Calculated results with some random noise added

Task: estimate the approximate hybrid DFT (HSE06) result for the Ti-S pair (Ti_Hf–S_O) in baddeleyite-type HfO2.
Answer: (4+/2+) transition level above the valence band 1.75 eV